Neither calculated nor measured, every value below is a machine-learned model's estimate of what the named method would find. Some random noise has been added.

The ML-predicted DFT-r2SCAN number for the relaxed work of adhesion of Sn(100) on LiNbO3(11-20) with an amount of sulfur equivalent to 0.25 ML trapped beneath the film (remark: not checked against measurements) is 0.22 J/m².
Next is Nb(110) bonded to B-terminated Ta2B(001) with carbon at 1.00 monolayer coverage in between (remark: this method has passed no lab check, and failed one on pairs that react), where ML-predicted r2SCAN+rVV10 puts the work of separation (relaxed, with the impurity staying on whichever surface gives the lower energy) at about 3.9 J/m².
With the ML-predicted r2SCAN+rVV10 functional, the film-substrate work of separation (including relaxation, with the impurity remaining on the surface where it is more stable) for the Co(0001)-on-corundum-structured In2O3(11-20) interface carrying oxygen at a dose of 1.2e15 cm^-2 (remark: this method failed a lab check: a work of adhesion's change between two substrates) works out to 0.38 J/m².
Method: ML-predicted DFT-r2SCAN; property: separation energy per unit area (after relaxation, impurity kept on the side that minimizes the energy); structure: the Sr(111)-on-W-terminated WC(0001) interface carrying chlorine at an areal density of 4.3 nm^-2 (remark: not checked against measurements); value: 2.05 J/m².
According to ML-predicted r2SCAN+rVV10, the work of adhesion (energy per area to part the interface into relaxed surfaces, leaving the impurity where the energy is lower) for the Co(0001)/Si2N2O(110) boundary decorated with chlorine at a coverage of 1/2 ML (remark: this method failed its lab check) equals 0.66 J/m².
Method: ML-predicted DFT-r2SCAN; property: separation energy per unit area (after relaxation, impurity kept on the side that minimizes the energy); structure: YF3(001) covered first with 8.0e14 chlorine atoms per square centimetre and then with RuAl(110) (remark: not checked against measurements); value: 0.12 J/m².
